Machine-learning estimates, not calculations

With ML-r2SCAN+rVV10, we obtain for ThRh₃(110)/Cu₂ZnSiTe₄(110) (remark: this method failed a lab check: work of separation) a work of separation of 2.5 J m-2.